{"compound": "O1 Ti2 Zr1", "space_group": "Cmmm", "system": "neutral O-site vacancy (V_O), O-rich limit", "method": "ML-r2SCAN", "ΔE_f [eV]": 6.49}
{"compound": "CuCr4GeS8", "space_group": "F-43m", "system": "neutral Cu vacancy, Cu-rich", "method": "ML-r2SCAN", "ΔE_f [eV]": 0.74}
{"compound": "Ti3SbSe", "space_group": "Cmcm", "system": "neutral Se vacancy, Se-rich", "method": "ML-r2SCAN", "ΔE_f [eV]": 3.84}
{"compound": "Be1 Co6 Si12", "space_group": "C2/m", "system": "neutral Be-site vacancy (V_Be), Be-rich limit", "method": "ML-r2SCAN", "ΔE_f [eV]": 0.94}
{"compound": "Cs2 O5 Zr2", "space_group": "C2/m", "system": "neutral O-site vacancy (V_O), O-rich limit", "method": "ML-r2SCAN", "ΔE_f [eV]": 6.17}
{"compound": "Au2OsGa", "space_group": "Fm-3m", "system": "neutral Au vacancy, Au-rich", "method": "ML-r2SCAN", "ΔE_f [eV]": -0.15}
{"compound": "Bi1 S2 Se1", "space_group": "P21/m", "system": "neutral Bi-site vacancy (V_Bi), Bi-rich limit", "method": "ML-r2SCAN+rVV10", "ΔE_f [eV]": 2.09}
{"compound": "Ga2 O8 Sn3", "space_group": "C2/m", "system": "neutral O-site vacancy (V_O), O-rich limit", "method": "ML-r2SCAN", "ΔE_f [eV]": 3.56}
{"compound": "Mg1 Mn1 N5 Sn3", "space_group": "Pnnm", "system": "neutral N-site vacancy (V_N), N-rich limit", "method": "ML-r2SCAN", "ΔE_f [eV]": 0.42}
{"compound": "Y3In3ZrTe8", "space_group": "R-3m", "system": "neutral In vacancy, In-rich", "method": "ML-r2SCAN+rVV10", "ΔE_f [eV]": 0.04}
{"compound": "HfMgAlInAu4", "space_group": "Fm-3m", "system": "neutral Hf vacancy, Hf-rich", "method": "ML-PBEsol", "ΔE_f [eV]": 1.25}
{"compound": "Ga4Al2Te3S3", "space_group": "Cmc21", "system": "neutral S vacancy, S-rich", "method": "ML-r2SCAN+rVV10", "ΔE_f [eV]": 3.35}
{"compound": "Cu6ZnO8", "space_group": "Fm-3m", "system": "neutral Cu vacancy, Cu-rich", "method": "ML-r2SCAN", "ΔE_f [eV]": 2.79}
{"compound": "Sr6Nb7V6Mo12", "space_group": "P-1", "system": "neutral Nb vacancy, Nb-rich", "method": "ML-r2SCAN", "ΔE_f [eV]": 2.47}
{"compound": "K1 N1 Zr3", "space_group": "Pm-3m", "system": "neutral N-site vacancy (V_N), N-rich limit", "method": "ML-r2SCAN", "ΔE_f [eV]": 4.56}
{"compound": "Cd6 O8 Sb1", "space_group": "Fm-3m", "system": "neutral Sb-site vacancy (V_Sb), Sb-rich limit", "method": "ML-r2SCAN", "ΔE_f [eV]": 2.43}
{"compound": "O1 Se1 W1", "space_group": "P-6m2", "system": "neutral W-site vacancy (V_W), W-rich limit", "method": "ML-r2SCAN+rVV10", "ΔE_f [eV]": 4.87}
{"compound": "LiNd2RuO6", "space_group": "P21/c", "system": "neutral O vacancy, O-rich", "method": "ML-r2SCAN+U", "ΔE_f [eV]": 3.98}
{"compound": "Cs1 S3 Sr1", "space_group": "P-1", "system": "neutral Cs-site vacancy (V_Cs), Cs-rich limit", "method": "ML-r2SCAN+rVV10", "ΔE_f [eV]": 3.92}
{"compound": "Ca1 Ga1 Pt1", "space_group": "Pnma", "system": "neutral Ga-site vacancy (V_Ga), Ga-rich limit", "method": "ML-r2SCAN", "ΔE_f [eV]": 1.77}
{"compound": "Al3 Cs1 Te5", "space_group": "P21/c", "system": "neutral Te-site vacancy (V_Te), Te-rich limit", "method": "ML-r2SCAN+rVV10", "ΔE_f [eV]": 2.16}
{"compound": "B4 Nb1 Sc1", "space_group": "Immm", "system": "neutral Nb-site vacancy (V_Nb), Nb-rich limit", "method": "ML-r2SCAN", "ΔE_f [eV]": 4.50}
{"compound": "Mn2P", "space_group": "I4/mcm", "system": "neutral Mn vacancy, Mn-rich", "method": "ML-r2SCAN", "ΔE_f [eV]": 1.05}
{"compound": "Sr2Ni2As2Se", "space_group": "R-3m", "system": "neutral Se vacancy, Se-rich", "method": "ML-r2SCAN", "ΔE_f [eV]": 4.19}
{"compound": "CeAl2Sb3", "space_group": "Cmc21", "system": "neutral Sb vacancy, Sb-rich", "method": "ML-r2SCAN", "ΔE_f [eV]": 2.39}
{"compound": "AgMg2AlTe4", "space_group": "I-42m", "system": "neutral Ag vacancy, Ag-rich", "method": "ML-r2SCAN", "ΔE_f [eV]": 1.12}
{"compound": "Cu1 U2", "space_group": "I4/mcm", "system": "neutral U-site vacancy (V_U), U-rich limit", "method": "ML-r2SCAN", "ΔE_f [eV]": 2.04}
{"compound": "Sr2Se6O13", "space_group": "R-3m", "system": "neutral O vacancy, O-rich", "method": "ML-r2SCAN", "ΔE_f [eV]": 1.72}
{"compound": "Ba5RhPd", "space_group": "C2/c", "system": "neutral Rh vacancy, Rh-rich", "method": "ML-r2SCAN", "ΔE_f [eV]": 0.76}
{"compound": "Ba1 Ge2 Y2", "space_group": "I4/mmm", "system": "neutral Ge-site vacancy (V_Ge), Ge-rich limit", "method": "ML-r2SCAN+rVV10", "ΔE_f [eV]": 2.90}
{"compound": "Cu2 Pb1 Se4 Si1", "space_group": "P3121", "system": "neutral Si-site vacancy (V_Si), Si-rich limit", "method": "ML-r2SCAN+rVV10", "ΔE_f [eV]": 2.46}
{"compound": "Fe1 Nb6 Sn1", "space_group": "Pm-3", "system": "neutral Sn-site vacancy (V_Sn), Sn-rich limit", "method": "ML-r2SCAN", "ΔE_f [eV]": 3.90}